Estimated by a model fitted to DFT

P63/mmc CuS(0001) on Amm2 BaTiO3(010) | surrogate r2SCAN+rVV10 (remark: this method failed a lab check: work of separation) | work of separation: 0.73 J/m²
YGe3 (010) (Cmcm) on an AlP (110) (F-43m) substrate | surrogate r2SCAN+rVV10 (remark: this method failed a lab check: work of separation) | work of separation: 1.58 J/m²
CaSnF6 (01-12) (R-3) on an InGaO3 (0001) (P6_3/mmc) substrate | surrogate r2SCAN+rVV10 | work of separation: 0.95 J/m²
Fm-3m LaMg3(111) on P-3m1 ZrTe2(0001) | surrogate r2SCAN+rVV10 | work of separation: 1.37 J/m²
Fm-3m LaMg3(110) on Fd-3m La2Hf2O7(110) | surrogate r2SCAN+rVV10 (remark: this method failed a lab check: work of separation) | work of separation: 0.93 J/m²
Mg(0001) on Ni2Si(100) (Co2Si structure) | surrogate r2SCAN+rVV10 (remark: this method has passed no lab check, and failed one on pairs that react) | work of separation: 2.48 J/m²
AgLaOS (001) (P4/nmm) on a NdSF (001) (P4/nmm) substrate | surrogate r2SCAN+rVV10 | work of separation: 1.23 J/m²
Hf2S (10-10) (P6_3/mmc) on a NdMg2 (111) (Fd-3m) substrate | surrogate r2SCAN+rVV10 | work of separation: 1.9 J/m²
Ti2GaN (0001) (P6_3/mmc) on an Ac (111) (Fm-3m) substrate | surrogate r2SCAN+rVV10 | work of separation: 2.6 J/m²
Gd2BiO2 (101) (I4/mmm) on a HfTe5 (010) (Cmcm) substrate | surrogate r2SCAN+rVV10 | work of separation: 0.83 J/m²
HfB12 (100) (Fm-3m) on a K2Se3 (010) (Cmc2_1) substrate | surrogate r2SCAN+rVV10 (remark: this method failed a lab check: work of separation) | work of separation: 1.95 J/m²
RuAl (111) (Pm-3m) on a ScRh3 (111) (Pm-3m) substrate | surrogate r2SCAN+rVV10 | work of separation: 4.11 J/m²
TaSi2 (10-10) (P6_422) on an AlF3 (01-12) (R-3c) substrate | surrogate r2SCAN+rVV10 (remark: this method failed a lab check: work of separation) | work of separation: 0.77 J/m²
La(001) on NaCl(001) (rock salt structure) | surrogate r2SCAN+rVV10 (remark: this method failed a lab check: a work of adhesion's change between two substrates) | work of separation: 0.32 J/m²
P4/mmm MnPd(101) on P42/mnm TiO2(100) | surrogate r2SCAN+rVV10 (remark: this method failed a lab check: work of separation) | work of separation: 1.22 J/m²
Na3As (0001) (P6_3/mmc) on a LiAlSi (100) (F-43m) substrate | surrogate r2SCAN+rVV10 | work of separation: 1.29 J/m²
ScRh3 (100) (Pm-3m) on a BaSrTi2O6 (110) (I4mm) [perovskite (100)] substrate | surrogate r2SCAN+rVV10 (remark: this method failed a lab check: work of separation) | work of separation: 2.81 J/m²
V2AlC (10-10) (P6_3/mmc) on a GaO2H (100) (Pnma) substrate | surrogate r2SCAN+rVV10 (remark: this method failed a lab check: work of separation) | work of separation: 1.03 J/m²
P63/mmc Hf(0001) on Pm-3m ZrRu(110) | surrogate r2SCAN+rVV10 | work of separation: 4.05 J/m²
P6/mmm YSi2(10-10) on I4/mmm K2MgH4(001) | surrogate r2SCAN+rVV10 (remark: this method failed a lab check: work of separation) | work of separation: 0.38 J/m²
TiW (110) (Fd-3m) [bcc (110)] on a BP (111)B (F-43m) substrate | surrogate r2SCAN+rVV10 (remark: this method failed a lab check: work of separation) | work of separation: 3.34 J/m²
Cmcm CaAg(001) on P63/mmc C(0001) | surrogate r2SCAN+rVV10 | work of separation: 0.66 J/m²
P63mc Ru7B3(10-10) on R-3c Ni3C(01-12) | surrogate r2SCAN+rVV10 | work of separation: 4.87 J/m²
Cmcm YGe(010) on Pm-3m CoAl(100) | surrogate r2SCAN+rVV10 | work of separation: 3.97 J/m²
LaH2 (110) (Fm-3m) on an InGaO3 (11-20) (P6_3/mmc) substrate | surrogate r2SCAN+rVV10 (remark: this method failed a lab check: work of separation) | work of separation: 2.39 J/m²
CaCrO4 (100) (I4_1/amd) on a SrIn2P2 (0001) (P6_3/mmc) substrate | surrogate r2SCAN+rVV10 | work of separation: 0.9 J/m²
BaCeO3 (010) (Pnma) on a PrBr3 (11-20) (P6_3/m) substrate | surrogate r2SCAN+rVV10 | work of separation: 0.36 J/m²
GaN (0001)A (P6_3mc) on a RbLaO2 (0001) (R-3m) substrate | surrogate r2SCAN+rVV10 | work of separation: 0.56 J/m²
ZrH2 (112) (I4/mmm) on a Mo5Si3 (100) (I4/mcm) substrate | surrogate r2SCAN+rVV10 | work of separation: 3.17 J/m²
R-3 Ba2BiSbO6(10-11) on P63/mmc MgMoN2(10-10) | surrogate r2SCAN+rVV10 | work of separation: 1.72 J/m²
ZrSiSe (001) (P4/nmm) on a HoTl (111) (Pm-3m) substrate | surrogate r2SCAN+rVV10 | work of separation: 1.17 J/m²
Cu2GeSe3 (010) (Cc) on a BaSe (100) (Fm-3m) substrate | surrogate r2SCAN+rVV10 | work of separation: 0.5 J/m²